Surrogate-model predictions

Ta2Ni(110) on top of Sc2Si2O7(010)
functional: surrogate r2SCAN+rVV10
remark: this method failed a lab check: work of separation
work of separation: 2.4 J/m²

YCu5(10-10) on top of NiTe2(0001)
functional: surrogate r2SCAN+rVV10
work of separation: 2.05 J/m²

CoSi(110) on top of CrB(010)
functional: surrogate r2SCAN+rVV10
work of separation: 3.99 J/m²

Pnma IrSi(101) on I-42d CuInS2(103)
functional: surrogate r2SCAN+rVV10
remark: this method failed a lab check: work of separation
work of separation: 1.82 J/m²

I-42d CuGaS2(110) on P63/mmc ScAl3C3(10-12)
functional: surrogate r2SCAN+rVV10
work of separation: 1.59 J/m²

NdAlO3(10-11) on top of YAlO3(110)
functional: surrogate r2SCAN+rVV10
work of separation: 3.24 J/m²

Pm-3m CuAu3(110) on F-43m InP(100)
functional: surrogate r2SCAN+rVV10
remark: this method failed a lab check: work of separation
work of separation: 2.28 J/m²

C2/m Sr2Ru3O10(10-1) on P4/mmm MnPd(001)
functional: surrogate r2SCAN+rVV10
work of separation: 4.49 J/m²